Machine-learning estimates, not calculations

Compound & Method & Remark & Work of separation [J m-2] \\
\hline
film of Ta(110) on LaInO$_3$(100) & ML-r²SCAN+rVV10 & this method failed a lab check: a work of adhesion's change between two substrates & 3.19 \\
cubic PtAl(110)/cubic V$_3$Sb(110) stack & ML-r²SCAN+rVV10 & - & 5 \\